Estimates from a network trained on simulations for materials that may not exist (not first-principles results)

* HfLa3N4 (Cmmm), (0 1 0) surface: ML-RPBE C adsorption energy (RPBE) 2.78 eV
* B7FeNb3 (Cmcm), (1 1 2) surface: an ML model of the study of adsorption in HSE06+D4 (starting from r2SCAN's structures) E_ads(O) from HSE06+D4 -1.31 eV
* Al2Ca3Co7Sc7Sm7 (P-62m), (11-21) surface: ML-RPBE E_ads of CO (RPBE) -2.26 eV
* Ag2Cr2La3Pd13Ti2 (R3m), (02-21) surface: ML-RPBE N adsorption energy (RPBE) -0.67 eV
* CrFePt14 (P4/mmm), (1 0 1) surface: ML-RPBE N adsorption energy (RPBE) 0.14 eV
* WMnRuGa (F-43m), (100) surface: ML-BEEF-vdW, on RPBE's structures E_ads(H) from BEEF-vdW -0.64 eV
* GaGe7Zr4 (Imm2), (1 0 1) surface: an ML model of the study of adsorption in HSE06+D4 (starting from r2SCAN+rVV10's structures) E_ads(H) from HSE06+D4 -0.41 eV
* AlNiPd2 (I4/mmm), (1 0 5) surface: ML-RPBE N adsorption energy (RPBE) 0.28 eV